Predictions of a model fitted to DFT for possibly hypothetical materials (not calculations)

According to ML-r2SCAN+U, the (101) surface plane of Fe3BiBa2O8 in P4/mmm (from the bulk band edges) has a VBM depth below vacuum of 4.21 eV. At the ML-r2SCAN+rVV10 level, a two-layer NaNb2S4 slab (remark: this method failed a lab check) shows a separation work of 0.370 J/m^2. According to ML-r2SCAN meta-GGA, neutral v_Bi in Bi2Ag2O3 in P-1 (Bi-rich conditions) has a formation energy E_f of 1.83 eV. At the ML-DD-RSH-CAM level, F on S's site in CaMn3Sn2W6Se6S16 in Pc (remark: further charges may be stable) shows a (0/+1) CTL above the VBM of 0.81 eV. According to ML-HSE06 on a learned potential's paths, vacancy-mediated O self-diffusion in TiHfO4 in P-1 (ion charge: -2, path: the easiest) has a migration barrier of 0.65 eV. At the ML-r2SCAN+rVV10 level, amorphous Si20Se54S26 (remark: a learned potential made the glass) shows a formation energy per atom of -0.27 eV/atom. According to ML-r2SCAN+rVV10, C10H15NO3 in P2_1 has an E_form of -0.29 eV/atom. At the ML-r2SCAN+rVV10 level, Li2SO4 in P2_1/c shows an estimated band-gap energy of 6.86 eV. According to ML-HSE06 on a learned potential's paths, O migration by the vacancy mechanism in C7H4CdN4O3 in P21/c (charge: -2, path: the easiest) has a migration barrier of 0.98 eV. At the ML-r2SCAN with HSE06's shift level, P–Te–Si–Ga–O glass (16.6 at.% P, 5.6 at.% Te, 4.7 at.% Si, 4.4 at.% Ga and 68.7 at.% O) (remark: a learned potential made the glass; this method failed a lab check) shows an estimated Tauc optical gap of 4.50 eV. According to an ML model of a learned potential, Si–La–O–N glass (23.1 at.% Si, 13 at.% La, 60.8 at.% O and 3.2 at.% N) has a specific mass of 3.92 g/cm^3. At the ML-r2SCAN meta-GGA level, the (11-20) surface plane of PtNiTe2 in P3m1 shows a WF of 4.83 eV. At the ML-r2SCAN with HSE06's shift level, Sn22.9In8.7Zn4.7O63.6 glass (remark: a learned potential made the glass; this method failed a lab check) shows an estimated Tauc optical gap of 2.13 eV. At the ML-r2SCAN+rVV10 with HSE06 band edges level, monolayer phosphorene/VS2 (remark: this method failed a lab check) shows a Schottky barrier Φn of 1.28 eV. At the ML-r2SCAN+U level, Cr2GeO5 in P4_1 (at T = 300 K) shows an isotopically pure κph of 23.8 W/(m·K). According to ML-r2SCAN+rVV10, amorphous Ta61Si39 oxynitride with 72% N (remark: a learned potential made the glass) has a gravimetric density of 7.31 g/cm^3. According to ML-r2SCAN meta-GGA, the dilute limit of Sr doping in face-centered cubic Pt has a solution energy relative to the elemental solute of -0.43 eV. At the ML-r2SCAN meta-GGA level, the (10-1) surface of NaMnInCl4 in P21/m shows an E_surf of 0.10 J/m^2. At the ML-HSE06 with spin-orbit coupling where it matters, averaged at 300 K, over all directions level, YSc4As3Se3S3 in R3 (carriers: holes) shows a HSE06 mean hole effective mass mh* of 0.52 m0. According to ML-r2SCAN+rVV10, the (331) surface plane of CaBaGe in F-43m has an E_surf of 0.64 J/m^2. According to ML-r2SCAN meta-GGA, TiOs in contact with Si(111), with Sc segregated at the interface has an interface energy of 0.65 J/m^2. According to ML-r2SCAN meta-GGA, a film of crystalline NbZrN2 on a-Al2O3 (remark: a learned potential made the glass) has a work of separation W_sep without relaxation of 1.16 J/m^2. According to ML-r2SCAN with HSE06 band edges, interstitial Ag in CuGaS2 in I-42d (in the growth that favours it most) (remark: further charges may be stable) has a defect formation energy at mid-gap of 2.19 eV. According to ML-r2SCAN meta-GGA, neutral v_N in BeSiN2 in Pca2_1 (N-rich conditions) has a formation energy E_f of 6.22 eV. According to ML-HSE06+SOC, an In0.4375Ga0.5625P/In0.375Al0.625As heterostructure on AlP(001) (remark: this method failed a lab check) has an electron barrier from In0.4375Ga0.5625P into In0.375Al0.625As of -0.28 eV. According to ML-r2SCAN+U, MoSnInO6 in P4_2nm has a rigidity modulus of 95 GPa. At the ML-r2SCAN+rVV10 level, Tl4HgF4 in I4/m shows a K0 of 26.6 GPa. According to ML-r2SCAN+rVV10 with HSE06 band edges, monolayer TiS3/W(110) (remark: this method failed a lab check) has a Schottky barrier Φn of -0.06 eV. At the ML-r2SCAN meta-GGA level, CsKRb3NbO5 in I-42m shows a me* of 0.55 m0. At the ML-HSE06 hybrid DFT level, PdZnBaO3 in C2/m shows an electronic dielectric constant of 4.61. At the ML-HSE06+SOC level, an In0.4375Ga0.5625P/GaAs0.5625P0.4375 heterostructure on Ge(110) (remark: this method failed a lab check) shows an electron barrier from In0.4375Ga0.5625P into GaAs0.5625P0.4375 of -0.03 eV. According to ML-r2SCAN meta-GGA, Ca3MoN4 in Pnma has an estimated band-gap energy of 2.63 eV.